Estimates, from a fitted model

# ML-estimated volume per atom [Å³/atom]; ML-estimated formation enthalpy [eV/atom]
K2U3Se2O14 is 16.72 -2.51
UNa2MoI2O12 is 15.01 -1.72
U5(GeSb)2 (Cmce) is 24.8 -0.54
Th6TeH2I2N2 is 23.2 -1.29
Ba2ThSe6 is 30.2 -1.74
ThFeGa3 is 18.07 -0.47
U2GeH4O10 is 12.77 -2.24
YU3O10 is 14.76 -3.46
Sr2LaPaO6 (Fm-3m, cubic) is 16.51 -3.60
UBrSb is 28.2 -1.10
ThSb2SeO9 is 14.34 -2.01
Cs2U2Cr2O17 is 18.74 -2.05
Rb2P2UO10 is 16.92 -2.77
Li2UCrBr2O12 (P21/c, monoclinic) is 14.50 -1.40
O6SrTiU is 14.11 -3.37
La0.25Th0.75Tl2 is 27.9 -0.33